# Surrogate-model predictions for possibly hypothetical materials (not first-principles results)

ML-r²SCAN run on ZnGa23 (Pm-3n) finished: formation energy = 0.13 eV atom⁻¹
ML-HSE06+SOC run on Si0.5Ge0.5/In0.5Al0.375Ga0.125P heterostructure on a (001) GaAs substrate (remark: this method failed a lab check) finished: VBO (first layer − the second layer) = 0.85 eV
ML-RPBE run on Sr3Ag3In2 (001) surface (Cmcm) finished: E_ads of OH (RPBE) = -1.54 eV
ML-r²SCAN run on Pt3Ba on an amorphous HfSiO4 substrate (remark: a learned potential made the glass; this method failed a lab check) finished: metal gate effective work function = 3.86 eV
ML-r2SCAN+rVV10 run on C12H12Br3N2P (001) surface (P-1) finished: surface formation energy = 0.10 J/m^2
ML-r²SCAN run on amorphous W62Sc38 (remark: a learned potential made the glass) finished: density ρ = 11.57 g/cc
an ML model of the study of a defect (r2SCAN, against HSE06's band edges, with one trapped carrier's self-interaction removed) run on HfSn(BO3)2 (R-3), Mg interstitial (remark: further charges may be stable) finished: formation energy of the defect with the Fermi level at mid-gap, under growth conditions that favour it = 3.05 eV
ML-r2SCAN+rVV10 run on melt-quenched amorphous Al27.2Ta7.5La7.1O33.7N24.4 (remark: a learned potential made the glass) finished: density ρ = 5.23 g/cc
ML-DD-RSH-CAM run on ordered Rb3.5Na0.5ZnO3 (P-1), O-site vacancy (remark: further charges may be stable) finished: ε(+1/0) − Ev = 3.63 eV
ML-PBEsol run on V2CAs (P63/mmc), (10-11) surface finished: work function φ = 4.33 eV
ML-r2SCAN+rVV10 run on Zn(0001) on IrSi(010) (MnP structure) (remark: this method failed a lab check) finished: interface separation energy = 2.27 J/m^2
ML-r²SCAN run on Zr6Co5SiGe9 (P-31m), (10-13) surface finished: E_ads of CO (r2SCAN) = -2.24 eV
ML-r2SCAN+U run on Mn3Co4(PO4)6 (P-1) finished: hole effective mass mh* = 9.2 m_e
ML-HSE06 run on Sr2SnS4 (Ama2) finished: predicted VBM–CBM gap = 3.63 eV
ML-RPBE run on MgMn4SnPd6 (211) surface (P-43m) finished: E_ads of CO (RPBE) = -0.83 eV
ML-r²SCAN run on largely disordered RuSr on an amorphous HfO2 substrate (remark: a learned potential made the glass) finished: ideal work of separation with unrelaxed surfaces = 3.25 J/m^2
ML-r²SCAN run on TiC6 (0001) surface (P6/mmm) finished: surface formation energy = 0.29 J/m^2
ML-r2SCAN with HSE06's shift run on melt-quenched amorphous tellurium aluminum titanium tantalum oxide (Te0.73Al0.17Ti0.06Ta0.04O1.935) (remark: a learned potential made the glass; this method failed a lab check) finished: predicted E_Tauc = 3.69 eV
ML-HSE06 run on C11H9F2N3O2 (P21) finished: predicted VBM–CBM gap = 4.09 eV
ML-r2SCAN+rVV10 with HSE06 band edges run on Cu3Sn(021)/GaS(0001) (remark: this method failed a lab check) finished: electron injection barrier = 0.50 eV
ML-r²SCAN run on NbZr2C (Cmcm) finished: electron-phonon resistivity at 300 K = 42.7 uOhm cm
ML-r²SCAN run on LaSc2Ir9 (R-3m) finished: bare plasma frequency ωpl = 3.07 eV
ML-r2SCAN+rVV10 run on C (P63/mmc), dilute limit of Si doping finished: enthalpy of dissolution of the solute from its elemental form = 4.62 eV
ML-HSE06 run on Be3Zn5As4P12 (P41), Zn self-interstitial (remark: further charges may be stable) finished: ε(+1/0) − Ev = 1.22 eV